Estimates, from a fitted model

Columns: ML-estimated specific resistance [μΩ cm]; ML-estimated thermal conductivity λ [W m⁻¹ K⁻¹]
Zr<sub>3</sub>Mo<sub>3</sub>N (Fd-3m) 96, 7.8
Hf<sub>3</sub>Pb 94, 10.0
Hf<sub>0.75</sub>Zr<sub>0.25</sub>Ge (Pnma) 105, 8.4
ZrRh3N 73, 13.8
ZnFe<sub>2</sub>P<sub>2</sub> (I4/mmm) 113, 5.6
Ce<sub>2.85</sub>Pr<sub>0.15</sub>InO<sub>0.87</sub> 73, 6.2
LiV<sub>2</sub>Se<sub>4</sub> 572, 1.25
Nd<sub>21</sub>Fe<sub>8</sub>Sb<sub>7</sub>C<sub>12</sub> 318, 1.70
HfTiInO (P6<sub>3</sub>/mmc) 77, 12.6
CaCu<sub>1.86</sub>P<sub>1.88</sub>Pd<sub>0.12</sub> 49.8, 14.4
Nb<sub>2</sub>GeO 83, 13.8
Mn<sub>4</sub>Sn<sub>7</sub> 102, 9.3
DyNi2Ga2C (I4/mmm) 48.2, 18.5
Yb<sub>5</sub>Ni<sub>17</sub>Fe<sub>4</sub>Si<sub>6</sub> (P4/mmm) 84, 11.7
Ca<sub>3</sub>Pt<sub>4</sub>Ga<sub>13</sub> 34.4, 23.2
DyCo2B2Au 38.1, 21.0